{"compound": "tetragonal Na5Ca4(AsO4)4F", "space_group": "I-4, No. 82", "method": "ML-DFT-r2SCAN", "effective mass of electrons [m₀]": 0.49}
{"compound": "Sn2Sb2Se3O6", "space_group": "Cmce", "method": "ML-r2SCAN+rVV10", "effective mass of electrons [m₀]": 0.33}
{"compound": "monoclinic Y2BeO4", "space_group": "P21/c, No. 14", "method": "ML-DFT-r2SCAN", "effective mass of electrons [m₀]": 1.54}
{"compound": "CsRb4MgTlIn2Br12", "space_group": "P1", "method": "ML-r2SCAN+rVV10", "effective mass of electrons [m₀]": 1.02}